Table 1. Selected properties of Ba5Ga3. ML-estimated heat of formation: -0.22 eV/atom
Table 1. Selected properties of DyFO. ML-estimated heat of formation: -4.3 eV/atom
Table 1. Selected properties of PrGeBi2. ML-estimated heat of formation: -0.61 eV/atom